Q: What does an ML model of the study of adsorption in HSE06 (starting from r2SCAN's structures) give for the (001) surface of La3Mn2As3 (Cmcm)?
A: The HSE06 adsorption energy of CO is -1.6 eV.

Task: estimate the ML-HSE06 with spin–orbit coupling result for AlAs0.875Sb0.125/GaAs on GaAs0.1875P0.8125(001) (remark: this method failed a lab check).
Answer: VBO (AlAs0.875Sb0.125 − GaAs) -0.3 eV

Q: What does ML-r2SCAN+rVV10 give for a neutral missing S atom (VS) in Fe2S3 (diiron trisulfide) (Pmmn, no. 59) (in the sulfur-rich limit)?
A: The ΔE_f is 2.2 eV.

Q: What does ML-DFT (r2SCAN) give for Ti12WC7 (P4/mmm, no. 123)?
A: The unscreened plasma frequency is 2.6 eV.

Q: What does ML-r2SCAN+rVV10 give for Pb2Hf2Ge11O30 (P-31m, no. 162)?
A: The bulk modulus K is 233 GPa.

Q: What does ML-r2SCAN+rVV10 give for amorphous Hf0.73Al0.2La0.07OxNy (N/(N+O) = 0.2) (remark: a learned potential made the glass)?
A: The per-atom formation energy is -3.2 eV per atom.

Task: estimate the ML-DFT (r2SCAN) result for Sr23Si8TeO40 (P2, no. 3).
Answer: G-modulus 44 GPa

Q: What does ML-DFT (r2SCAN) give for Ag2ZrO4 (I4_1/a, no. 88)?
A: The effective mass of holes is 4 m₀.

Task: estimate the ML-DFT (r2SCAN) result for the YAs2AlC(0 2 1) surface (Cmcm, no. 63).
Answer: surface energy 0.7 J m-2

Q: What does ML-r2SCAN+rVV10 give for Ba12Yb4Bi5Te5As4 (P2_1/m, no. 11)?
A: The G-modulus is 19 GPa.

Task: estimate the ML-r2SCAN+rVV10 result for the hexagonal LaCu2 (10-11)/hexagonal Mo2GaC (0001) interface (remark: this method failed a lab check).
Answer: ideal work of separation 3.3 J m-2

Task: estimate the ML-r2SCAN+rVV10 result for the hexagonal NbAu2 (11-20)/tetragonal HgCdTe2 (112) [zincblende (110)] interface (remark: this method failed a lab check).
Answer: ideal work of separation 1.6 J m-2

Task: estimate the ML-DFT (r2SCAN) result for a dilute Ga solute in Mn (P4132).
Answer: impurity solution energy relative to its pure element -0.6 eV

Q: What does ML-r2SCAN with HSE06 band edges give for ErGa3 on SiGe(001) (remark: this method failed a lab check; 4f levels left out)?
A: The n-SBH is 0.4 eV.

Task: estimate the ML-DFT (r2SCAN) result for the Ag3Zn2Ga6(0001) surface (R-3m, no. 166).
Answer: surface energy 0.5 J m-2

Task: estimate the ML-DFT (r2SCAN) result for an ErPt2/GaN (10-10) stack.
Answer: interfacial energy 0.8 J m-2

Task: estimate the ML-DFT (r2SCAN) result for the crystalline Ca3Rh–a-ZrO2 interface (remark: a learned potential made the glass; this method failed a lab check).
Answer: effective gate work function φ_m,eff 3.5 eV

Task: estimate the ML-HSE06 with spin–orbit coupling result for the junction between In0.125Ga0.875As0.125P0.875 and HgS, pseudomorphic on GaAs(001) (remark: this method failed a lab check).
Answer: CBO (HgS − In0.125Ga0.875As0.125P0.875) -1.4 eV

Q: What does ML-r2SCAN+rVV10 give for amorphous Sn81Zn10W9 oxide (remark: a learned potential made the glass)?
A: The per-atom formation energy is -1.8 eV per atom.

Task: estimate the ML-HSE06 with spin–orbit coupling result for the junction between In0.5625Al0.4375As and Al0.9375Ga0.0625As0.875P0.125, pseudomorphic on GaAs(001) (remark: this method failed a lab check).
Answer: CBO (Al0.9375Ga0.0625As0.875P0.125 − In0.5625Al0.4375As) 0.1 eV

Task: estimate the ML-DFT (r2SCAN) result for BeBi2Se4 (P-3, no. 147) (temperature: 300).
Answer: average lattice thermal conductivity κ_L at 300 K without isotope scattering (Boltzmann transport equation, r2SCAN) 1.2 W m-1 K-1

Q: What does ML-r2SCAN+rVV10 with HSE06 band edges give for the orthorhombic Na2PtO2 (001)/orthorhombic PdSe2 (001) interface?
A: The VBO (Na2PtO2 − PdSe2) is -0.4 eV.

Q: What does ML-DFT (r2SCAN) give for Ti at infinite dilution in Bi (elemental bismuth) (I4_1/amd, no. 141)?
A: The impurity solution energy relative to its pure element is 0.6 eV.

Q: What does ML-vdW-DF-cx give for BiSc5Se4 (Immm, no. 71)?
A: The ΔE_f is -1.5 eV per atom.